Machine-learning estimates for known or invented materials.

[ML-r2SCAN+rVV10, from the Fermi surface] LuAgIn (P-62m): mean plasma frequency = 3.79 eV
[ML-r2SCAN+rVV10] (100)-oriented ordered ZnSe0.875S0.125 surface (F-43m): surface energy = 0.72 J/m2
[an ML model of a learned potential] amorphous Si61Y33Ta6 oxynitride with 33% N: density = 4.01 g/cm³
[ML-r2SCAN+rVV10] Ni2GeTe3Se (P4/nmm): formation energy = -0.15 eV/atom
[ML-DFT (r2SCAN)] non-crystalline Al2O3/Ta2O5-doped SiO2 (11 mol% Al2O3 and 5.2 mol% Ta2O5) (remark: a learned potential made the glass): formation energy = -2.94 eV/atom
[ML-DFT (r2SCAN)] ThFeB4 (Pbam): phonon-limited resistivity at 300 K = 40.6 μΩ cm
[ML-DFT (r2SCAN)] Sr3BiO5 (Cc), (310) surface: surface energy = 0.69 J/m2
[ML-DFT (r2SCAN)] La3TaS7 (P-1): static dielectric constant = 34.9
[ML-DFT (r2SCAN)] Mn2Cr4Si5 (Ibam), neutral V_Cr, Cr-rich chemical potentials: formation energy = 1.35 eV
[an ML model of a dielectric-dependent hybrid + spin-orbit coupling] PbTiO3/K0.5Na0.5Ta0.75Nb0.25O3 on SrTiO3(001) (remark: this method failed a lab check): hole barrier from the first layer into the second = 1.31 eV
[ML-DFT (r2SCAN)] (010)-oriented ordered CsGa0.5Al0.5Se1.5S0.5 surface (P-1): ionization energy = 4.50 eV
[ML-DFT (r2SCAN)] B4GeO8 (Pnma): mean electron effective mass = 0.76 m_e
[ML-DFT (r2SCAN)] HoSeO4Cl (P4/nmm) (remark: 4f levels left out): estimated band gap = 3.99 eV
[ML-r2SCAN+rVV10 with HSE06 band edges] V(110) on an orthorhombic perovskite-type CaTiO3(001) substrate: electron barrier = -0.03 eV
[ML-r2SCAN+rVV10 with HSE06 band edges] Cs2KY3Hg3Te9 (P-1), Y_i, optimal growth conditions for forming the defect (remark: further charges may be stable): formation energy with Fermi level in mid gap = 2.46 eV
[ML-DFT (r2SCAN)] ordered Na2CdSiSe1.5S2.5 (Fmm2) (remark: without LO-TO splitting): highest zone-center phonon frequency = 528 cm-1
[ML-HSE06 + spin-orbit coupling] Si0.125Ge0.875/AlAs0.8125Sb0.1875 on GaAs(001) (remark: this method failed a lab check): electron barrier from the first layer into the second = -0.11 eV
[ML-r2SCAN+U] Mg32V7MoO40 (P4/m), (111) surface, from the bulk band edges: ionization energy = 2.79 eV
[ML-r2SCAN+rVV10 with HSE06 band edges] cubic TiNiSn(110) with a cubic TaIr3(111) overlayer (remark: this method failed a lab check): electron barrier = 0.11 eV
[ML-DD-RSH-CAM] OsSe2 (Pnnm), Sb_Se (remark: further charges may be stable): transition level above valence band (0/-1) = 0.08 eV
[ML-r2SCAN+rVV10] tetragonal InGaP2(112) [zincblende (110)] deposited on rhombohedral BiFeO3(11-20) (remark: this method failed a lab check): work of separation = 1.44 J/m²
[ML-r2SCAN with hybrid band edges] a-InTbO3/GaAs interface (remark: a learned potential made the glass; this method failed a lab check; 4f levels left out): electron barrier = -0.07 eV
[ML-DFT (r2SCAN)] ordered FrCuBr1.2Cl1.8 (C2/c): electronic permittivity by r2SCAN = 3.80
[an ML model of a learned potential] non-crystalline Ge44Se30Ga14As12: density = 4.81 g/cm³